Machine-learning estimates, not calculations

Formula  Method  Remark  Work of separation W_sep [J/m²]
full-Heusler Co2FeSi(111) covered by tetragonal ZrSiS(001)  ML-r²SCAN+rVV10  -  1.9
Cmcm Pd3S(001) on Pnnm PtO2(010)  ML-r²SCAN+rVV10  this method failed a lab check: work of separation  2.2
rhombohedral RbLaSe2(10-14) covered by zircon-type HfSiO4(101)  ML-r²SCAN+rVV10  -  0.9
trigonal Er2O2Se(0001) covered by wurtzite-kesterite Ag2ZnSiS4(010)  ML-r²SCAN+rVV10  -  0.8
hexagonal NbN(10-12) covered by cubic Nb3Pt(100)  ML-r²SCAN+rVV10  -  4.2
B2 SmRh(111) covered by orthorhombic IrSi(101)  ML-r²SCAN+rVV10  -  3.5
P-3m1 CaZn2P2(10-11) on P-3m1 CaZn2As2(10-11)  ML-r²SCAN+rVV10  -  1.3
cubic FeRh(100) covered by body-centered cubic Ta(110)  ML-r²SCAN+rVV10  -  4.4
hexagonal Be(10-11) covered by hexagonal Zr3Al3C5(0001)  ML-r²SCAN+rVV10  -  2.3
Sn-terminated orthorhombic perovskite-structured SrSnO3(010)–Al(111) interface  ML-r²SCAN+rVV10  this method failed a lab check: a work of adhesion's change between two substrates  2
orthorhombic LaFeO3(100) covered by monoclinic BiO2(100)  ML-r²SCAN+rVV10  -  0.9
antifluorite Na2Te(111) covered by monoclinic TaAs2(20-1)  ML-r²SCAN+rVV10  this method failed a lab check: work of separation  0.4
B1 LiH(100) covered by cubic YB6(110)  ML-r²SCAN+rVV10  this method failed a lab check: work of separation  2.2
tetragonal AgLaOS(001) covered by tetragonal ZrSiSe(001)  ML-r²SCAN+rVV10  this method failed a lab check: work of separation  0.8
tetragonal CoSn2(110) covered by β-Ta2N(11-2-1)  ML-r²SCAN+rVV10  -  2.5
Fd-3m LaPt2(110) on R-3c LaCuO3(10-14)  ML-r²SCAN+rVV10  -  3.9